Surrogate-model predictions

{"compound": "alpha-Al2O3", "system": "complex of an As_Al substitution and a Fe_Al substitution", "method": "surrogate HSE06", "remark": "shallow levels aren't counted", "+2/+1 thermodynamic level below the CBM [eV]": 4.95}
{"compound": "β-Ga2O3", "system": "complex of B at a Ga site and Hf on the Ga site", "method": "ML-HSE06", "remark": "shallow levels aren't counted", "charge transition level (+2/+1) below the conduction band minimum [eV]": 3.9}
{"compound": "baddeleyite-type HfO2", "system": "nearest-neighbor pair of an extra, interstitial C atom and substitutional Ca on the Hf sublattice", "method": "ML-predicted HSE06", "remark": "shallow levels aren't counted", "transition level below conduction band (-1/-2) [eV]": 2.07}
{"compound": "indium phosphide (InP)", "system": "vanadium interstitial paired with a silver-for-indium substitution", "method": "estimated HSE06 hybrid DFT", "remark": "shallow levels aren't counted", "(0/+1) defect level below the bottom of the conduction band [eV]": 0.4}
{"compound": "4H-SiC", "system": "Sc on C's site next to Se on Si's site", "method": "ML-HSE06", "remark": "shallow levels aren't counted", "ε(+3/+2) measured down from the conduction band edge [eV]": 2.93}
{"compound": "wurtzite AlN", "space_group": "P63mc", "system": "B_Al-Fe_Al pair", "method": "estimated HSE06", "remark": "shallow levels aren't counted", "CBM-referenced depth of ε(0/-1) [eV]": 2.3}
{"compound": "HfZrO4", "space_group": "Pc", "system": "Fe substituting for Zr next to Ta at a site normally held by Zr, an ordered alloy", "method": "ML-HSE06", "remark": "shallow levels aren't counted", "0/-1 level below the conduction band minimum [eV]": 2.52}
{"compound": "α-GaN", "system": "Cl_N-F_N complex", "method": "surrogate HSE06", "remark": "shallow levels aren't counted", "+2/0 thermodynamic level below the CBM [eV]": 0.18}
{"compound": "wurtzite ZnO", "space_group": "P63mc", "system": "Li_i defect in the first coordination shell of the V_O defect", "method": "estimated HSE06", "remark": "shallow levels aren't counted", "energy of the +3/+1 transition below the conduction band bottom [eV]": 1.39}
{"compound": "hexagonal La2O3", "system": "Cl on O's site next to Sb on La's site", "method": "ML-estimated HSE06", "remark": "shallow levels aren't counted", "+3/+1 level below the conduction band minimum [eV]": 2.48}
{"compound": "anatase TiO2", "system": "Al on Ti's site next to interstitial Mn", "method": "ML-estimated HSE06", "remark": "shallow levels aren't counted", "charge transition level (+2/+1) below the conduction band minimum [eV]": 1.55}
{"compound": "crystalline InGaZnO4, with Ga and Zn ordered in rows", "system": "Sn substituting for Ga beside substitutional Se on the O sublattice", "method": "surrogate HSE06", "remark": "shallow levels aren't counted", "E_C − ε(+2/+1) [eV]": 2.55}
{"compound": "cubic CeO2", "system": "first-neighbour pair formed by Sc substituting for Ce and a single F interstitial", "method": "ML-estimated HSE06", "remark": "shallow levels aren't counted", "transition level below conduction band (0/-2) [eV]": 2.21}
{"compound": "α-quartz SiO2", "space_group": "P3221", "system": "complex of a Ge atom occupying a Si site and P in place of one Si atom", "method": "estimated HSE06", "remark": "shallow levels aren't counted", "+1/-1 thermodynamic level below the CBM [eV]": 2.26}